Formula, Symmetry, Functional, Birefringence at 589 nm
Na2MoF6, #136, ML-r²SCAN+rVV10 shifted to the HSE06 gap, 0.022